{"compound": "B4 Cd1 Na6 S18 Sn1", "space_group": "P-1", "method": "ML-evGW0", "estimated band gap [eV]": 3.77}
{"compound": "At3 Ca1 Cs1", "space_group": "Pnma", "method": "ML-hybrid DFT (HSE06)", "estimated band gap [eV]": 4.01}
{"compound": "Be4 O12 Ta2 W1", "space_group": "R-3", "method": "ML-DFT (r2SCAN)", "electronic permittivity": 4.76}
{"compound": "amorphous 86HfO2-10.4ZrO2-3.6Al2O3 (mol%)", "method": "ML-DFT (r2SCAN)", "remark": "a learned potential made the glass", "static dielectric constant": 19.1}